Predictions of a model fitted to DFT for real and hypothetical materials (not calculations).

[ML-r2SCAN+rVV10] La8Mg3Ni16Sb32Au21 (R3m): compression modulus = 99 GPa
[ML-r2SCAN+rVV10] Cd2GeTe4 (I-4): compression modulus = 31.2 GPa
[ML-r²SCAN] SrPdGa2Si (Cmcm): compression modulus = 79 GPa
[ML-r2SCAN+U] Mn3GaB2Sb3O18 (P42nm): compression modulus = 233 GPa
[ML-r²SCAN] InPbP3 (Pnma): compression modulus = 54 GPa
[ML-r²SCAN] LaInV2O8 (P-3m1): compression modulus = 101 GPa
[ML-r²SCAN] Y2Cu3GaAl4 (P-4m2): compression modulus = 99 GPa
[ML-r²SCAN] Mg7Cr (I4/mmm): compression modulus = 42.7 GPa
[ML-r²SCAN] Zr3Ni2Pd (P4/mmm): compression modulus = 146 GPa
[ML-r²SCAN] NbMoZn6 (Pmm2): compression modulus = 140 GPa
[ML-r2SCAN+rVV10] C10H22PPt (P-1): compression modulus = 10.5 GPa
[ML-r2SCAN+rVV10] MgZn2Be2Te5 (C2): compression modulus = 51.6 GPa